# Estimates from a network trained on simulations for materials that may not exist (not calculations)

Q: What does ML-r2SCAN give for AsNi5Te2 (I4/mmm, no. 139)?
A: The electrical resistivity at 300 K is 31.9 μΩ·cm.

Task: estimate the ML-PBEsol + SOC result for Pd2RhSn3Sr3 (P-62m, no. 189).
Answer: electrical resistivity at 300 K 40.0 μΩ·cm

Task: estimate the ML-r2SCAN result for TaNi2Pd (P4/nmm).
Answer: electrical resistivity at 300 K 14.6 μΩ·cm

Task: estimate the ML-r2SCAN result for Ca7Ir9Te5 (Cmcm, no. 63).
Answer: electrical resistivity at 300 K 107 μΩ·cm

Q: What does ML-r2SCAN give for FeRu7 (P-6m2, no. 187)?
A: The electrical resistivity at 300 K is 22.5 μΩ·cm.

Task: estimate the ML-PBEsol result for Li3Be34Mo4Ru21 (Cm).
Answer: electrical resistivity at 300 K 37.1 μΩ·cm

Q: What does ML-r2SCAN give for La15N4Sn9Ta4 (P3m1, no. 156)?
A: The electrical resistivity at 300 K is 183 μΩ·cm.

Q: What does ML-r2SCAN give for Zr13Co2 (P-1)?
A: The electrical resistivity at 300 K is 175 μΩ·cm.